Values estimated by a neural network for known or invented materials (not first-principles results).

crystal	symmetry	method	result
Ag₃Pd₃Sc₂	Pmmm	ML-DFT-r2SCAN	C11 162 GPa
Cu₂O₅Tl₂	Pnma	ML-DFT-r2SCAN	C33 166 GPa